ML estimates for materials that may not exist (not first-principles results)

Calculations on a cobalt atom occupying a tantalum lattice site (Co_Ta) in rhombohedral LiTaO3 (lithium tantalum oxide) (R3c) with ML-DD-RSH-CAM (remark: further charges may be stable) yield a (+/0) donor level above the valence band of 1.85 eV.

Calculations on a hydrogen atom occupying an oxygen lattice site (H_O) in orthorhombic Ca1 Ge1 O3 (Pnma) with ML-hybrid DFT (HSE06) (remark: further charges may be stable) yield a (+/0) donor level above the valence band of 3.78 eV.

With ML-r2SCAN+rVV10 with HSE06 band edges, we obtain for Dy on Ba's site in BaBe2As2 (P-3m1) (remark: further charges may be stable; 4f levels left out) a (+/0) donor level above the valence band of 0.91 eV.

Calculations on an oxygen vacancy (V_O) in orthorhombic B2 O6 W1 (P212121) with ML-DD-RSH-CAM (remark: further charges may be stable) yield a (+/0) donor level above the valence band of 5.04 eV.

With ML-hybrid DFT (HSE06), we obtain for a boron atom occupying a nitrogen lattice site (B_N) in orthorhombic N4 Si1 Sn1 Zn2 (Pmn21) (remark: further charges may be stable) a (+/0) donor level above the valence band of 1.15 eV.

Calculations on an oxygen atom occupying a nitrogen lattice site (O_N) in monoclinic N5 P3 (C2/c) with ML-hybrid DFT (HSE06) (remark: further charges may be stable) yield a (+/0) donor level above the valence band of 2.98 eV.

With ML-r2SCAN with HSE06 band edges, we obtain for a silicon atom occupying an aluminum lattice site (Si_Al) in cubic GaAl3As4 (gallium aluminum arsenide) (P-43m) (remark: further charges may be stable) a (+/0) donor level above the valence band of 1.89 eV.

Calculations on a magnesium-on-copper antisite (Mg_Cu) in wurtz-stannite Cu2MgSiSe4 with ML-r2SCAN with HSE06 band edges (remark: further charges may be stable) yield a (+/0) donor level above the valence band of 2.05 eV.

With ML-r2SCAN with HSE06 band edges, we obtain for Ni on In's site in BiInTeO6 (P312) (remark: further charges may be stable) a (+/0) donor level above the valence band of 0.50 eV.

Calculations on a silver vacancy (V_Ag) in monoclinic AgSrGaSe3 (silver strontium gallium selenide) (Cm) with ML-DD-RSH-CAM (remark: further charges may be stable) yield a (+/0) donor level above the valence band of 0.03 eV.

With ML-r2SCAN with HSE06 band edges, we obtain for a nitrogen atom occupying an oxygen lattice site (N_O) in monoclinic CaBi2O4 (calcium bismuth oxide) (C2/c) (remark: further charges may be stable) a (+/0) donor level above the valence band of 1.14 eV.

With ML-hybrid DFT (HSE06), we obtain for a carbon atom occupying an oxygen lattice site (C_O) in monoclinic As2 Cd3 O8 (P21/c) (remark: further charges may be stable) a (+/0) donor level above the valence band of 3.12 eV.

Calculations on Bi on Pb's site in PbTiO3 (P4mm) with ML-hybrid DFT (HSE06) (remark: further charges may be stable) yield a (+/0) donor level above the valence band of 2.83 eV.

Calculations on a carbon atom occupying an arsenic lattice site (C_As) in tetragonal Ta4Co5As5 (tantalum cobalt arsenide) (I-4) with ML-hybrid DFT (HSE06) (remark: further charges may be stable) yield a (+/0) donor level above the valence band of 0.71 eV.

Calculations on a chlorine atom occupying a selenium lattice site (Cl_Se) in rhombohedral SnSe2 (tin selenide) (R-3m) with ML-DD-RSH-CAM (remark: further charges may be stable) yield a (+/0) donor level above the valence band of 1.44 eV.

Calculations on a nickel atom occupying a cobalt lattice site (Ni_Co) in orthorhombic YCoO3 with ML-r2SCAN with HSE06 band edges (remark: further charges may be stable) yield a (+/0) donor level above the valence band of 1.24 eV.

Calculations on a europium atom occupying a calcium lattice site (Eu_Ca) in monoclinic Ca1 Cl1 O2 Y1 (C2/m) with ML-r2SCAN with HSE06 band edges (remark: further charges may be stable) yield a (+/0) donor level above the valence band of 3.17 eV.

With ML-r2SCAN with HSE06 band edges, we obtain for Lu on Sr's site in Sr2VSb3 (C2/c) (remark: further charges may be stable) a (+/0) donor level above the valence band of 0.50 eV.

With ML-hybrid DFT (HSE06), we obtain for Co on Li's site in LiBaP (P-6m2) (remark: further charges may be stable) a (+/0) donor level above the valence band of 0.76 eV.

With ML-DD-RSH-CAM, we obtain for a native niobium interstitial (Nb_i) in rhombohedral KBa3NbO6 (potassium barium niobium oxide) (R-3c) (remark: further charges may be stable) a (+/0) donor level above the valence band of 4.98 eV.

With ML-hybrid DFT (HSE06), we obtain for an antimony atom occupying a cadmium lattice site (Sb_Cd) in tetragonal As2 Cd1 Ge1 (I-42d) (remark: further charges may be stable) a (+/0) donor level above the valence band of 0.56 eV.

With ML-r2SCAN+rVV10 with HSE06 band edges, we obtain for a fluorine atom occupying a tellurium lattice site (F_Te) in monoclinic Ge1 Te2 (P21/c) (remark: further charges may be stable) a (+/0) donor level above the valence band of 0.39 eV.

Calculations on a native oxygen interstitial (O_i) in monoclinic V2MoO8 (vanadium molybdenum oxide) (Cm) with ML-r2SCAN with HSE06 band edges (remark: further charges may be stable) yield a (+/0) donor level above the valence band of 1.68 eV.

With ML-r2SCAN with HSE06 band edges, we obtain for a cobalt atom occupying a magnesium lattice site (Co_Mg) in tetragonal Hg1 Mg1 P4 Si2 (I-4) (remark: further charges may be stable) a (+/0) donor level above the valence band of 0.24 eV.